Surrogate-model predictions

A-La2O3, pair made of Ga replacing La and a Cr interstitial defect; ML-estimated HSE (remark: shallow levels aren't counted); (0/2−) charge transition level below the CBM 1.03 eV
monoclinic ZrO2, pair made of Ga replacing Zr and In replacing Zr; estimated HSE (remark: shallow levels aren't counted); (0/2−) charge transition level below the CBM 3.83 eV
zinc-blende ZnSe in F-43m, #216, pair made of Li replacing Zn and Sn replacing Zn; ML-HSE (remark: shallow levels aren't counted); (+/−) charge transition level below the CBM 0.47 eV
β-Ga2O3, pair made of Hf replacing Ga and Na replacing Ga; ML-predicted HSE (remark: shallow levels aren't counted); (2+/+) charge transition level below the CBM 3.9 eV